Estimates, from a fitted model

# ML-estimated lattice parameter a [Å]; ML-estimated bulk modulus B [GPa]; ML-estimated Young modulus [GPa]
Ba0.98Sr0.02O (Fm-3m, No. 225) = 5.97 74 94
P4/nmm CeMnPd = 6.24 72 64
Tl9SbSe6 (I4/m, No. 87) = 10.2 24.0 27.5
Mn3CoH6O10 (R-3, No. 148) = 6.9 80 117
AlBa3Se6Sm (R-3c, No. 167) = 12.9 40.4 56
PrSi2C2 (P4/mbm, No. 127) = 5.43 121 218
P-3m1 S5Bi4 = 4.65 41.9 48.0
R-3m Ba2MgGa2O6 = 5.94 103 123